Estimated by a model fitted to DFT

Compound, Symmetry, System, Method, Remark, Result
gallium monophosphide, "F4̄3m, no. 216", "diffusion of interstitial Mo, zinc-blende, q = +3", estimated r2SCAN, -, migration barrier 1.85 eV
indium gallium zinc oxide, "P2/m, no. 10", "La–Be complex (La_Ga–Be_Zn), ordered alloy", ML-HSE06, shallow levels aren't counted, transition level below conduction band (+1/0) 2.43 eV
molybdenite (moly disulfide), "P6₃/mmc, no. 194", Cl–Re complex (Clᵢ–Re_Mo), ML-HSE06, -, binding energy (positive if they attract) (Fermi level at the valence band's top) -0.25 eV
hafnium(IV) oxide, "P2₁/c, no. 14", "diffusion of the C_O-V_O complex, monoclinic, q = -2", ML-estimated r2SCAN, -, migration barrier 3.2 eV
sapphire (aluminum(III) oxide), -, N–Be complex (Nᵢ–Be_Al), estimated HSE06, -, binding energy (positive if they attract) (Be_Al(+1) + N_i(+2) → Be_Al–N_i(+3)) 1.52 eV
cubic gallium(III) antimonide, -, Cu–Mg complex (Cuᵢ–Mg_Ga), ML-estimated HSE06, -, binding energy (positive if they attract) (Fermi level at the conduction band's bottom) 0.37 eV
diamond-cubic germanium, "Fd3̄m, no. 227", Te–Ga complex (Te_Ge–Ga_Ge), ML-HSE06, -, binding energy (positive if they attract) (Fermi level at the conduction band's bottom) 0.83 eV
wurtzite gallium mononitride, -, Ta–Mo complex (Ta_Ga–Mo_Ga), surrogate HSE06, shallow levels aren't counted, transition level above valence band (+1/0) 2.96 eV
3C-SiC, F-43m, B on C's site next to W on Si's site, ML-predicted HSE06, shallow levels aren't counted, transition level above valence band (+1/0) 1.99 eV
diamond (carbon), -, Se–O complex (Se_C–O_C), ML-estimated HSE06, -, binding energy (positive if they attract) (O_C(0) + Se_C(+2) → O_C–Se_C(+2)) 2.84 eV
β-gallium sesquioxide, -, Sn–Ca complex (Sn_Ga–Ca_Ga), ML-HSE06, -, binding energy (positive if they attract) (Ca_Ga(0) + Sn_Ga(+1) → Ca_Ga–Sn_Ga(+1)) 0.14 eV
TiO2, I41/amd, "Si migration by the interstitial mechanism, anatase, charge +2", ML-predicted r2SCAN, -, migration barrier 1.31 eV
B4 zinc monoxide, -, H–Fe complex (Hᵢ–Feᵢ), surrogate HSE06, shallow levels aren't counted, transition level above valence band (+2/+1) 1.88 eV
2H-aluminium nitride, -, Fe–Be complex (Fe_Al–Be_Al), estimated HSE06, -, binding energy (positive if they attract) (Fermi level at mid-gap) 0.11 eV
rhombohedral LaAlO3, R-3c, Ga on La's site next to a vacancy of Al, estimated HSE06, shallow levels aren't counted, transition level above valence band (+1/0) 0.74 eV
boron nitride, "F4̄3m, no. 216", Zr–Hf complex (Zr_B–Hf_B), ML-estimated HSE06, shallow levels aren't counted, transition level above valence band (+1/0) 4.06 eV
elemental silicon-I, -, Si–C complex (Siᵢ–Cᵢ), ML-HSE06, -, binding energy (positive if they attract) (between neutral defects) 3.27 eV
cubic Cu2O, "Pn-3m, cubic", complex formed by B on the Cu site and Be on the Cu site, ML-estimated HSE06, -, binding energy (positive if they attract) (B_Cu(+1) + Be_Cu(+1) → B_Cu–Be_Cu(+2)) -0.18 eV
hafnium(IV) silicate, "I4₁/amd, no. 141", Si–Ta complex (Siᵢ–Ta_Si), ML-HSE06, shallow levels aren't counted, transition level above valence band (0/-1) 5.02 eV
low quartz (silicon(IV) oxide), -, Y–Y complex (Y_Si–Y_Si), ML-estimated HSE06, -, binding energy (positive if they attract) (Y_Si(0) + Y_Si(0) → Y_Si–Y_Si(0)) 1.27 eV
bixbyite diindium trioxide, -, Ti–P complex (Ti_In–P_O), ML-HSE06, shallow levels aren't counted, transition level above valence band (+4/+2) 1.43 eV
YF3, Pnma, "Sb migration by the interstitial mechanism, orthorhombic, charge +3", estimated r2SCAN, -, migration barrier 1.69 eV
beta-trisilicon tetranitride, "P6₃/m, no. 176", Sn–C complex (Sn_Si–C_N), ML-estimated HSE06, -, binding energy (positive if they attract) (Fermi level at the conduction band's bottom) -1.09 eV
scandium sesquioxide, "Ia3̄, no. 206", "diffusion of interstitial Pt, bixbyite, q = 0", estimated r2SCAN, -, migration barrier 1.5 eV